# A fitted model's guesses (not simulated directly)

* monoclinic RuPd2Tl6La18 (P21/m, no. 11): ML-DFT-r2SCAN interband ε2 (0.75 eV) 51.0
* Hf2NbO2 (C2/m): ML-DFT-r2SCAN interband ε2 (0.75 eV) 21.6
* orthorhombic WFeMn4TaZr2 (Imm2, no. 44): ML-DFT-r2SCAN interband ε2 (0.75 eV) 52
* tetragonal AuPdSn6Ni3La8 (P-4m2, no. 115): ML-DFT-r2SCAN interband ε2 (0.75 eV) 30.0
* tetragonal InAu3Mg4Sr2 (P-4m2, no. 115): ML-DFT-r2SCAN interband ε2 (0.75 eV) 55
* tetragonal Mn14WV (P4/mmm, no. 123): ML-DFT-r2SCAN interband ε2 (0.75 eV) 31.2
* tetragonal InZn4Pd3Mg2 (P-4m2, no. 115): ML-DFT-r2SCAN interband ε2 (0.75 eV) 57
* CaMoMnP2 (Cm): ML-DFT-r2SCAN interband ε2 (0.75 eV) 22.7
* Mg16FePd3Rh2 (P1): ML-DFT-r2SCAN interband ε2 (0.75 eV) 62
* tetragonal Au3Ag2Hf3 (I-4m2, no. 119): ML-DFT-r2SCAN interband ε2 (0.75 eV) 34.7
* rhombohedral Bi3Pd4Sr (R3m, no. 160): ML-DFT-r2SCAN interband ε2 (0.75 eV) 42.8
* tetragonal AlPd4Sc5 (P4/mmm, no. 123): ML-DFT-r2SCAN interband ε2 (0.75 eV) 27.8
* tetragonal GeMn6GaN2 (P4/mmm, no. 123): ML-DFT-r2SCAN interband ε2 (0.75 eV) 33.5
* orthorhombic Mo6NbHf (Amm2, no. 38): ML-DFT-r2SCAN interband ε2 (0.75 eV) 47.3
* hexagonal Ga12Cu7Sr2 (P-6, no. 174): ML-DFT-r2SCAN interband ε2 (0.75 eV) 89
* monoclinic PdBi2InRbK (P21/m, no. 11): ML-r²SCAN+rVV10 interband ε2 (0.75 eV) 14.9
* Re2AuC (P63/mmc): ML-DFT-r2SCAN interband ε2 (0.75 eV) 33.6
* tetragonal Sn4GaGe2S4 (P4/n, no. 85): ML-DFT-r2SCAN interband ε2 (0.75 eV) 11.7
* cubic GaRhTa6 (Pm-3, no. 200): ML-DFT-r2SCAN interband ε2 (0.75 eV) 57
* orthorhombic Sn2Pt3P (Cmc21, no. 36): ML-DFT-r2SCAN interband ε2 (0.75 eV) 43.4
* tetragonal GaSnIr2Os2Ti2 (P-4m2, no. 115): ML-DFT-r2SCAN interband ε2 (0.75 eV) 7.4
* orthorhombic Cu2Mg5Ba (Immm, no. 71): ML-DFT-r2SCAN interband ε2 (0.75 eV) 52
* KIn3GaPt3 (P4/mmm): ML-DFT-r2SCAN interband ε2 (0.75 eV) 35.3
* tetragonal Mo4ZrSc (P4/mmm, no. 123): ML-DFT-r2SCAN interband ε2 (0.75 eV) 59
* tetragonal Pt8Pd2Mo2Sn2Y3 (P-4m2, no. 115): ML-DFT-r2SCAN interband ε2 (0.75 eV) 43.9
* monoclinic Al3Pt2La (C2/m, no. 12): ML-DFT-r2SCAN interband ε2 (0.75 eV) 60
* Sr2La3Tl2Au5 (Pmm2): ML-DFT-r2SCAN interband ε2 (0.75 eV) 42.2
* tetragonal SnMg2CaGe (I4mm, no. 107): ML-DFT-r2SCAN interband ε2 (0.75 eV) 8.9
* orthorhombic Ga2MgLa2 (Cmmm, no. 65): ML-DFT-r2SCAN interband ε2 (0.75 eV) 31.3
* hexagonal BiCu2Sr2Sb (P-6m2, no. 187): ML-r²SCAN+rVV10 interband ε2 (0.75 eV) 0.59
* trigonal Ga4Pd4In3 (P-3m1, no. 164): ML-DFT-r2SCAN interband ε2 (0.75 eV) 46.3
* rhombohedral Ir2Si3 (R-3c, no. 167): ML-DFT-r2SCAN interband ε2 (0.75 eV) 23.4